Q: What does ML-r2SCAN+rVV10 give for MgV10Cu7 (Amm2)?
A: The luminous transmittance of a 10 nm thick film is 18 %.

Task: estimate the ML-r²SCAN result for Y2ZnPd (Fm-3m).
Answer: luminous transmittance of a 10 nm thick film 51 %

Task: estimate the ML-r²SCAN result for Sr2Ga5Sn (Cmcm).
Answer: luminous transmittance of a 10 nm thick film 17 %

Q: What does ML-r²SCAN give for Fe4Ru5Au (P4/mmm)?
A: The luminous transmittance of a 10 nm thick film is 13 %.

Task: estimate the ML-r²SCAN result for CaPt2Sb2 (I4/mmm).
Answer: luminous transmittance of a 10 nm thick film 32 %

Q: What does ML-r²SCAN give for Ni4B (I4_1/amd)?
A: The luminous transmittance of a 10 nm thick film is 25 %.

Q: What does ML-r²SCAN give for TaPd4Au4 (I4/mmm)?
A: The luminous transmittance of a 10 nm thick film is 16 %.

Task: estimate the ML-r²SCAN result for Ti4Zn3Si3Sn2Ru (P2).
Answer: luminous transmittance of a 10 nm thick film 22 %